| compound | space group | method | reflectance (dip in reflectance) [%] |
|---|---|---|---|
| Pt9C2N | P4mm | ML-DFT (r2SCAN) | 52.3 |
| YHf2ZrSbP3 | P2/m | ML-DFT (r2SCAN) | 38.4 |
| Sr2PtAu3 | Pmm2 | ML-DFT (r2SCAN) | 34.1 |
| Hf3MgTe4S | P2/m | ML-DFT (r2SCAN) | 32.6 |
| Mg4Ni2CuAu | R-3m | ML-DFT (r2SCAN) | 58.6 |
| YScCu4 | Immm | ML-DFT (r2SCAN) | 39.9 |
| Au4CuSn2Sb | R3m | ML-DFT (r2SCAN) | 70.2 |
| Ti5IrZn4 | P4/mmm | ML-DFT (r2SCAN) | 44.6 |
| Sn6GaTe2 | P-62m | ML-DFT (r2SCAN) | 66.7 |
| Mg6Pd5Zn | Immm | ML-DFT (r2SCAN) | 52.7 |
| Zr3PdAu2Al3 | P-62m | ML-DFT (r2SCAN) | 47.5 |
| Au4GaSn5 | Immm | ML-DFT (r2SCAN) | 70.2 |